Estimates, from a fitted model

Columns: ML-estimated formation enthalpy [eV atom⁻¹]; ML-estimated melting temperature [kelvins]; ML-estimated thermal conductivity [W/(m K)]; ML-estimated volume per atom [Å³]
Te₂C 0.83 469 4.60 31.8
NdCo₀.₉₅Fe₀.₀₅O₂.₉₈₂ -2.59 2000 4.39 10.79
YZn₁₁ -0.24 1085 40.6 15.79
InNi₅ (Cmmm, orthorhombic) -0.10 1445 35.7 12.33
Cs₂CoF₄ -2.72 938 1.12 20.1
GaW₃ -0.03 2441 28.7 15.29
CaNi -0.10 1050 47.3 21.7
Tl₃CoAsO₅ -1.13 982 1.18 17.78